README: all listed values are machine-learned estimates of what the stated method would give and should not be cited as calculations or measurements. Some random noise has been added.

The work of adhesion (energy per area to part the interface into relaxed surfaces, leaving the impurity where the energy is lower) that ML-predicted r2SCAN+rVV10 assigns to Sn(100) in contact with rock salt-type LiF(001) across an interface containing O at 5.6 atoms per nm² (remark: this method failed a lab check: a work of adhesion's change between two substrates) is about 0.2 J/m².
ML-predicted r2SCAN+rVV10 predicts the relaxed film-substrate work of separation for Pb(001) bonded to RhSi(110) (FeSi structure) with 8.1 atoms/nm² of H in between (remark: this method has passed no lab check, and failed one on pairs that react) to be 0.9 J/m².
In the case of the Bi(0001)/NbO(110) (niobium monoxide structure) junction incorporating 5.5e14 atoms/cm² of B (remark: not checked against measurements), the relaxed film-substrate work of separation from ML-predicted r2SCAN is 0.8 J/m2.
ML-predicted r2SCAN+rVV10 predicts the work of separation (relaxed, with the impurity staying on whichever surface gives the lower energy) for Pb(111) bonded to ruthenium diboride-type RuB2(110) with an amount of B equivalent to 1/2 ML in between (remark: this method has passed no lab check, and failed one on pairs that react) to be 1.4 J/m2.
Method: ML-predicted r2SCAN; property: relaxed separation work; structure: the interface between Sn(100) and Mo5Si3(101) (W5Si3 structure) containing 0.75 ML of B (remark: not checked against measurements); value: about 1.3 J/m².
The value we adopt for the ML-predicted r2SCAN interfacial work of separation (both surfaces relaxed, impurity retained by the one that binds it more strongly) of the CuPd(110)-on-spinel-type ZnGa2O4(001) interface carrying 8.7 atoms/nm² of N (remark: not checked against measurements) is about 0.4 J/m2.
Result for Sn(100) on polar orthorhombic hafnia-type ZrO2(110) with 8.1 atoms of S per square nanometre where the two meet (remark: not checked against measurements), ML-predicted r2SCAN level, relaxed work of adhesion: 0.6 J/m2.
Property: separation energy per unit area (after relaxation, impurity kept on the side that minimizes the energy); system: Pd(001) in contact with Y2O3(110) (bixbyite structure) across an interface containing 10.1 atoms/nm² of C (remark: this method failed a lab check: a work of adhesion's change between two substrates); ML-predicted r2SCAN+rVV10 value: 1.69 J/m2.
Here the relaxed separation energy per unit area for the Cd(0001)/RhSi(001) (FeSi structure) boundary decorated with N impurities at 3.7e14 cm⁻² (remark: not checked against measurements) is given by ML-predicted r2SCAN as 0.82 J/m2.
When a film of Al(111) on TiSi-ended Mn5Si3-type Ti5Si3(0001) with 6.3 Si atoms per square nanometre at the interface (remark: not checked against measurements) is treated with ML-predicted r2SCAN, the relaxed film-substrate work of separation is 1.50 J/m².
This section concerns Ta-ended TaN(0001) (tungsten carbide structure) coated with Ag(111), with an amount of N equivalent to 0.86 ML at the boundary (remark: not checked against measurements), whose interfacial work of separation (both surfaces relaxed, impurity retained by the one that binds it more strongly) in ML-predicted r2SCAN is 0.36 J/m2.
System: Ag(111) on Ti-ended Mn5Si3-type Ti5Si3(0001) with Mg at 0.43 monolayer coverage trapped beneath the film (remark: this method has passed no lab check, and failed one on pairs that react); functional: ML-predicted r2SCAN+rVV10; work of separation after relaxation: 2.5 J/m².
What does ML-predicted r2SCAN give for the relaxed work of separation (cost per unit area of detaching the film, with the impurity on the more favourable face) of the AgMg(110)/W2B(101) (CuAl2 structure) boundary decorated with 4.1e14 atoms/cm² of S (remark: not checked against measurements)? 1.35 J/m2.
Within the ML-predicted r2SCAN+rVV10 approximation, the impurity-modified work of separation for Ag(111) on Ti-ended Ti5Si3(0001) (Mn5Si3 structure) with N at a coverage of 0.86 ML trapped beneath the film (remark: this method has passed no lab check, and failed one on pairs that react) takes the value 1.13 J/m².
For a system consisting of the interface between In(101) and β-gallia-type Al2O3(100) containing an amount of O equivalent to 0.43 ML (remark: this method failed a lab check: a work of adhesion's change between two substrates), the ML-predicted r2SCAN+rVV10 interfacial work of separation is about 0.8 J/m2.
Checked the ML-predicted r2SCAN interfacial work of separation for Al(001) on rock salt-type VN(001) with 9.3e14 O atoms per square centimetre where the two meet (remark: not checked against measurements) and got about 0.5 J/m².
ML-predicted r2SCAN puts the relaxed separation work for the Mo(110)/rock salt-type NbC(001) boundary decorated with 1.1e15 F atoms per square centimetre (remark: not checked against measurements) at 0.69 J/m2.
For the relaxed adhesion energy (work per area to split the interface, minimized over which surface keeps the impurity) of Co(0001) in contact with quartz-type SiO2(0001) across an interface containing N at an areal density of 6.5 nm^-2 (remark: this method failed a lab check: a work of adhesion's change between two substrates), ML-predicted r2SCAN+rVV10 yields 0.5 J/m².
